Q: What does ML-DFT-HSE06 give for K2Ni3PdF11 [Pmm2]?
A: The predicted band gap Eg is 2.24 eV.

Task: estimate the ML-DFT-r2SCAN result for crystalline Hf3NbN4 on a-HfO2, interfacial oxygen 2 nm⁻² (remark: a learned potential made the glass; this method failed a lab check).
Answer: effective work function 3.76 eV